Estimates, from a fitted model

Columns: ML-estimated nanoindentation hardness [GPa]; ML-estimated total thermal conductivity [W/(m K)]; ML-estimated average atomic volume [Å³]; ML-estimated Debye temperature [K]
CoOS = 9 7.7 12.15 464
MgSb = 1.9 2.90 27.2 248
Cu₂InTl = 2.4 46.5 18.25 195
MnCN3 = 3.6 5.6 11.83 435
Nd4MnNiO9 = 9 1.70 12.94 408
Sr3Si2SbFe3O14 = 7.0 1.90 13.27 403
Ni5.48Ir0.52 = 2.0 68 11.25 424
HfIr = 2.9 41.5 17.24 233
SrSn₆ = 1.0 12.5 28.1 181
Cu₁₀Mg₂S₁₃As₄ = 2.7 0.90 18.59 294
TiMo₂AuC₂ = 7.7 17.1 12.62 405
Nb₃.₉₁Ge₀.₀₉ = 1.5 32.8 18.01 275
TaC₀.₈₅₅₆Si₀.₀₇₄₄ = 20 20.7 11.57 511
NdPtSb6 = 2.9 7.3 26.3 216
TeC (Fm-3m, #225) = 3.1 14.1 20.5 248
NbSiAs₀.₉₆P₀.₀₄ = 7.2 9.2 16.05 492
Ge₂CoPr = 4.4 16.6 18.67 324
Nd1.5Ho0.5MgGe2 = 4.6 8.2 23.5 319
Ir₀.₆₁₆₄Al₀.₀₅₃₆Se₂ = 4.3 2.61 20.5 242
Te₃P₂ = 1.8 1.65 27.5 176
EuYAgS₃ = 2.0 1.21 22.9 256
DyGe2Ir3 = 9 12.6 16.64 307
VH4BrO4 = 1.3 1.98 11.90 289
Sc₈Co₁₂Si₃C₁₈ = 11 10.0 10.41 589